{"formula": "Sr3In2Ga9Co2", "sg": "Cmcm", "xc": "ML-DFT-r2SCAN", "unscreened plasma frequency [eV]": 2.80}